Estimates for ideal, clean interfaces

formula & method & work of separation [J/m²] \\
\hline
hexagonal LaZn5(10-10)/hexagonal Sr(10-10) & ML-r²SCAN+rVV10 & 1.6 \\
cubic HfW2(100)/tetragonal WSi2(110) & ML-r²SCAN+rVV10 & 4.6 \\